According to ML-r²SCAN+rVV10 with HSE06 band edges, cubic ZnSe (111)A/rhombohedral CdCl2 (0001) has a valence offset (film less substrate) of 3.73 eV.
According to ML-r²SCAN+rVV10 with HSE06 band edges, Os (0001) on a BaF2 (110) substrate has an electron barrier of 3.91 eV.